Values estimated by a neural network for known or invented materials (not first-principles results)

We ran ML-r²SCAN on Au8 Co3 Cr2 Cu1 (R3m) and found that its stiffness coefficient c44 is 36.7 GPa.
When Ir1 Os1 Ti3 (Cmcm) is calculated with ML-r²SCAN, the stiffness coefficient c44 is 108.9 GPa.
When Ge1 S8 Ta4 (R-3m) is calculated with ML-r²SCAN, the stiffness coefficient c44 is 27.1 GPa.
When Sc5Ge2Bi (I4/mcm) is calculated with ML-r²SCAN, the stiffness coefficient c44 is 51.9 GPa.
We ran ML-r²SCAN on In1 O3 P1 (C2/m) and found that its stiffness coefficient c44 is 18.5 GPa.
When Ba1 Mo2 O6 (Pnma) is calculated with ML-r²SCAN, the stiffness coefficient c44 is 55.5 GPa.
We ran ML-r²SCAN on Co3 Sc4 Zn1 (Pmm2) and found that its stiffness coefficient c44 is 35.8 GPa.
When Mn1 Ti5 (P-62m) is calculated with ML-r²SCAN, the stiffness coefficient c44 is 58.2 GPa.
When Co11 P6 Sc3 Si2 (P-6m2) is calculated with ML-r²SCAN, the stiffness coefficient c44 is 125.6 GPa.
We ran ML-r²SCAN on Ca1 Ir1 Ni8 Y2 (C2/m) and found that its stiffness coefficient c44 is 59.1 GPa.
When Mo1 O1 S1 (P-3m1) is calculated with ML-r2SCAN+rVV10, the stiffness coefficient c44 is 13.5 GPa.
When Ge1 Ir4 Ta1 (Cmmm) is calculated with ML-r²SCAN, the stiffness coefficient c44 is 147.4 GPa.